| Formula | Symmetry | Theory | Remark | Result |
|---|---|---|---|---|
| RbHoS₂(0001)/WSe₂(0001) stack | - | ML-r²SCAN+rVV10 | this method failed a lab check | interfacial work of separation 0.22 J/m^2 |
| Mg₂IrPd | P4/mmm | ML-r2SCAN meta-GGA | - | ωp 5.85 eV |
| (1 1 0)-oriented TlYbZnCl₇ surface | P1̄ | ML-r2SCAN meta-GGA | - | VBM depth below vacuum 6.56 eV |
| (1 1 0)-oriented V₅Fe₄Ru surface | Pmmm | ML-r2SCAN meta-GGA | - | surface energy γ 2.55 J/m^2 |